Machine-learning estimates, not calculations

ZnS (F-43m), interstitial Si diffusion, zinc-blende, charge +2 | surrogate r2SCAN | kinetic barrier to long-range diffusion: 0.89 eV
polar orthorhombic HfO2, As at a Hf site paired with an extra, interstitial O atom | ML-estimated HSE06 (remark: shallow levels aren't counted) | position of the -3/-5 level above the VBM: 5.15 eV
hafnon, HfSiO4, Ga_O-Nb_Hf complex | ML-HSE06 | energy released by the reaction Ga_O(0) + Nb_Hf(+1) → Ga_O–Nb_Hf(+1): 1.21 eV
c-BAs, Al_B-La_B complex | surrogate HSE06 | energy gain upon Al_B(0) + La_B(0) → Al_B–La_B(0): -0.06 eV
fluorite CaF2, interstitial H adjacent to Si at a site normally held by Ca | ML-estimated HSE06 | binding energy with the Fermi level at the conduction band's bottom: 0.83 eV
theta-Al2O3, extra K atom between lattice sites and one K atom in place of a host Al atom side by side | ML-HSE06 | pair binding energy for a Fermi level at mid-gap: 1.53 eV
anatase TiO2, Ta in place of one Ti atom beside substitutional Mg on the Ti sublattice | ML-HSE06 | binding energy (positive if they attract) (Mg_Ti(+1) + Ta_Ti(+1) → Mg_Ti–Ta_Ti(+2)): 0.02 eV
hexagonal La2O3, interstitial Co immediately neighbouring the K interstitial | ML-HSE06 | energy gain upon Co_i(-1) + K_i(+1) → Co_i–K_i(0): 0.36 eV